# Values estimated by a neural network for possibly hypothetical materials

At the ML-DFT-r2SCAN level, triclinic Rh2Zn3Bi2 (space group P-1, #2) shows a R at λ = 550 nm of 52.0 %.
According to ML-DFT-r2SCAN, Co4P6N12S (space group I-43m) (at 300 K) has a lattice thermal diffusivity (D_lat) of 11.7 mm²/s.
According to ML-DFT-r2SCAN, Be2Ge2Sb3P (space group C2) has an α_h of 0.048.
At the ML-DFT-r2SCAN level, cubic PdIn2O4 (space group Fd-3m, #227) shows a theoretical minimum κ_L of 0.92 W/m-K.
At the ML-DFT-HSE06 level, the (20-1) surface of monoclinic Ca2Zn3O8 (space group C2/m, #12) (from the bulk band edges) shows an electron affinity of 2.92 eV.
At the ML-DFT-r2SCAN level, trigonal Hf2(GeN2)N2 (space group P-3m1, #164) shows a spin-orbit-corrected cohesive energy E_coh of 6.24 eV/atom.
According to ML-r2SCAN+U, monoclinic LiNiF4 (space group P21/c, #14) has an energy separation to the next valence band of the same spin of 0.010 eV.
At the ML-r2SCAN+SOC level, Na2GeAs2 (space group Ibam) shows a SOC-induced conduction-band spin splitting of 0.0 meV.